Estimated by a model fitted to DFT

* α-quartz SiO2, P on O's site next to Sn on Si's site: surrogate HSE06 (remark: shallow levels aren't counted) energy of the +4/+3 transition above the valence band top 0.57 eV
* HfZrO4 (space group Pc), nearest-neighbor pair of indium in place of one zirconium atom and fluorine on the oxygen site, an ordered alloy: surrogate HSE06 (remark: shallow levels aren't counted) transition level above valence band (+1/0) 0.46 eV